Machine-learning estimates, not calculations

h-BN, complex of F on the N site and Nb substituting for B by ML-predicted HSE06 (remark: shallow levels aren't counted) → energy of the +3/+2 transition below the conduction band bottom 4.93 eV
bixbyite In2O3 [Ia-3], Ga on In's site next to Mn on In's site by ML-HSE06 (remark: shallow levels aren't counted) → ε(+1/0) measured down from the conduction band edge 1.08 eV
wurtzite GaN, nearest-neighbor pair of S in place of one N atom and substitutional Ba on the Ga sublattice by ML-HSE06 (remark: shallow levels aren't counted) → ε(+2/+1) measured down from the conduction band edge 2.92 eV
m-ZrO2, single Be interstitial paired with a single Si atom replacing O at nearest-neighbour distance by ML-estimated HSE06 (remark: shallow levels aren't counted) → transition level below conduction band (+8/+6) 3.19 eV
anatase TiO2, complex of C at a Ti site and a P atom occupying an O site by surrogate HSE06 (remark: shallow levels aren't counted) → ε(+7/+5) measured down from the conduction band edge 2.03 eV
wurtzite AlN [P63mc], Sb on the Al sublattice next to one Fe atom in an interstitial position by estimated HSE06 (remark: shallow levels aren't counted) → transition level below conduction band (+4/+3) 5.21 eV
wurtzite BeO, complex of a molybdenum atom occupying a beryllium site and interstitial sodium by estimated HSE06 (remark: shallow levels aren't counted) → transition level below conduction band (+1/0) 2.7 eV
HfO2 [Pca21], As on Hf's site next to interstitial Li by ML-predicted HSE06 (remark: shallow levels aren't counted) → distance of the 0/-2 level below the conduction band 1.54 eV
beta-Ga2O3 [C2/m], nearest-neighbor pair of a Cu_i interstitial and a V_Ga vacancy by ML-HSE06 (remark: shallow levels aren't counted) → energy of the +1/0 transition below the conduction band bottom 3.03 eV
wurtzite ZnO, Ga-on-O substitution and As on the O sublattice on neighbouring sites by estimated HSE06 (remark: shallow levels aren't counted) → transition level below conduction band (0/-2) 0.11 eV
cubic GaAs, interstitial Cu beside S substituting for As by estimated HSE06 (remark: shallow levels aren't counted) → +2/0 transition level relative to the CBM (downward) 0.48 eV
HfSiO4 [I41/amd], Si-site vacancy adjacent to an interstitial vanadium atom by ML-predicted DFT-HSE06 (remark: shallow levels aren't counted) → transition level below conduction band (-3/-4) 0.1 eV